Approximate values from a learned model for known or invented materials (not simulated directly):

With ML-DFT-HSE06, we obtain for CuNa₂RbO₂ [I4mm] a predicted bandgap energy of 3.18 eV. With ML-DFT-HSE06, we obtain for InKGe₂O₆ [C2/c] a predicted bandgap energy of 4.35 eV.